ML-DFT-r2SCAN predicts that Sr4NiBiSb3Pd3O24 (space group P4mm) has a bulk modulus of 115 GPa.

ML-r2SCAN+rVV10 with HSE06 band edges predicts that trigonal Co2AlSi2(0001) on monoclinic AlGa3N4(010) [wurtzite (11-20)] (remark: this method failed a lab check) has an electron barrier of 1.1 eV.

ML-DFT-HSE06 predicts that Ga36CrMo5O72 (space group P-1) has a predicted band gap of 2.6 eV.

ML-DFT-r2SCAN gives Ni3GaH (space group Pm-3m) a formation energy of -0.2 eV per atom.